ML-r²SCAN gives the largely disordered Y3Mo/a-Al2O3 interface, with 4.5 interfacial O atoms per nm² (remark: a learned potential made the glass; this method failed a lab check) an effective work function of the metal on the dielectric of 3.2 eV.
ML-r²SCAN predicts that Fe3RhP8 (space group P2/m) has a bulk modulus of 186 GPa.